According to ML-DFT (r2SCAN), CaZnAsF [P4/nmm] has a minimum lattice thermal conductivity of 0.83 W/(m K).